According to ML-r2SCAN+rVV10, the monoclinic tantalum diantimonide (20-1)/tetragonal SrCu2O2(100) interface (remark: this method failed a lab check) has a work of separation of 0.97 J/m². According to ML-G0W0 with spin-orbit coupling, Rb2Ra2Se3 in P1 has a predicted band gap of 3.43 eV. At the ML-HSE06 on a learned potential's paths level, V_Ag migration in AgInSe2 in I-42d, tetragonal (ion charge: 1, path: the easiest) shows a migration barrier of 0.58 eV. According to ML-r2SCAN meta-GGA, the Ta impurity in W at T = 400 K has a free energy of segregation to grain boundaries of -0.27 eV. At the ML-r2SCAN+rVV10 level, In(101) on Sc2Si2O7(111) (thortveitite structure) (remark: this method failed a lab check) shows a work of separation of 0.43 J/m². According to ML-r2SCAN meta-GGA, MgZr6MoN8 in Fm-3m, cubic has a plasma frequency of 5.16 eV. According to ML-r2SCAN meta-GGA, La4FeCoSn4 in Cmmm, orthorhombic has a plasma frequency of 1.57 eV. At the ML-HSE06 hybrid DFT level, Ca5La6Ru18O6SeS36 in P1, triclinic shows a predicted band gap of 1.02 eV. According to ML-r2SCAN+rVV10, the (105) face of Re3Bi2 in I4/mmm, tetragonal has a surface energy of 0.42 J/m². According to ML-r2SCAN meta-GGA, Zr12Ni3Al in P4/mmm, tetragonal has a bulk modulus of 108 GPa. At the ML-r2SCAN with hybrid band edges level, amorphous Ta0.7Mg0.3O2.05 on 4H-SiC (remark: a learned potential made the glass; this method failed a lab check) shows an electron barrier of 0.47 eV. At the ML-r2SCAN+rVV10 level, C5H5BF3NO in P-1 shows an electron effective mass of 4.7 electron masses. According to ML-r2SCAN+rVV10 with HSE06 band edges, Sn(100) on MgTiO3(10−14) (ilmenite structure) has an electron barrier of 1.03 eV. According to ML-r2SCAN+rVV10 with HSE06 band edges, tetragonal XeIF7(001) deposited on tetragonal Ga2AsP(100) [zincblende (110)] has a valence offset (film less substrate) of -3.58 eV. According to ML-r2SCAN+rVV10 with HSE06 band edges, sodium oxide (111) covered by nickel(001) has an electron barrier of 2.51 eV. At the ML-HSE06 hybrid DFT level, WAs3 in P4/mmm, tetragonal shows a predicted band gap of 0.00 eV.